Surrogate-model predictions

- InGaZnO4 (space group P2/m), Li on In's site next to Mg on Zn's site, an ordered alloy: surrogate HSE06 pair binding energy (Li(In)′ + Mg(Zn)^{×} ⇌ (Li(In)–Mg(Zn))′, positive means attraction) 0.05 eV
- 4H-CSi, Re(i) diffusion, neutral: ML-HSE06 migration barrier 2.01 eV
- GaN, pair made of the fluorine interstitial and interstitial nitrogen: ML-estimated HSE06 (remark: shallow levels aren't counted) charge-state transition level (-/0) referenced to the VBM 2.5 eV
- low quartz (O2Si), pair made of tin replacing silicon and the beryllium interstitial: surrogate HSE06 pair binding energy (Sn(Si)′ + Be(i)^{×} ⇌ (Sn(Si)–Be(i))′, positive means attraction) 1.17 eV
- α-Al2O3 (space group R-3c), Sn on Al's site next to Zn on Al's site: estimated HSE06 (remark: shallow levels aren't counted) charge-state transition level (2-/0) referenced to the VBM 6.29 eV
- tetragonal O2Zr, diffusion of the Fe(Zr)-V(Zr) complex, neutral: surrogate r2SCAN migration barrier 3.21 eV
- Si, pair made of arsenic on a lattice site and the lithium interstitial: ML-HSE06 pair binding energy (E_F at midgap, positive means attraction) -0.47 eV
- anatase O2Ti, pair made of carbon replacing titanium and lutetium replacing titanium: surrogate HSE06 (remark: shallow levels aren't counted) charge-state transition level (0/+) referenced to the VBM 1.01 eV
- monoclinic HfO2 (space group P21/c), Nb on Hf's site next to Zr on Hf's site: ML-HSE06 pair binding energy (neutral defects, positive means attraction) 0 eV
- argutite (GeO2), pair made of carbon replacing oxygen and the lithium interstitial: ML-HSE06 pair binding energy (C(O)^{••••} + Li(i)^{•} ⇌ (C(O)–Li(i))^{•••••}, positive means attraction) -0.91 eV
- AlN, pair made of beryllium replacing aluminum and tellurium replacing nitrogen: estimated HSE06 pair binding energy (Be(Al)′ + Te(N)^{•} ⇌ (Be(Al)–Te(N))^{×}, positive means attraction) 1.77 eV
- rutile O2Sn (space group P42/mnm), pair made of the iron interstitial and the hydrogen interstitial: surrogate HSE06 (remark: shallow levels aren't counted) charge-state transition level (3+/4+) referenced to the VBM 0.32 eV